monoclinic RbSc₅Ga₂Te₈Se₃ (space group No. 12), Sr substitutional on Rb; ML-DD-RSH-CAM (remark: further charges may be stable); transition level above valence band (+1/0) 1.3 eV
amorphous La53Zr35Si12 oxide; ML-r2SCAN (remark: a learned potential made the glass); static dielectric constant 22
triclinic C₁₆H₁₂BrHfO₃ (space group No. 2); ML-r2SCAN+rVV10; electron effective mass 7 m_e
amorphous La0.9Ca0.1O1.45 on GaN; ML-r2SCAN with hybrid band edges (remark: a learned potential made the glass; this method failed a lab check); electron barrier 1.6 eV
tetragonal Cu₆TaO₈(101) slab (space group No. 97); ML-r2SCAN; work function 5.3 eV
monoclinic Ni(BF₄)F (space group No. 15); ML-r2SCAN+U and HSE06; static dielectric constant 3.8
monoclinic Sr₅Zn₃Te₂O₆ (space group No. 7), at 300 K; ML-r2SCAN+rVV10; isotopically pure lattice thermal conductivity 2.1 W/(m K)
Fm-3m CaTe(100) on Fd-3m Si(110); ML-r2SCAN+rVV10 (remark: this method failed a lab check); work of separation 0.7 J/m²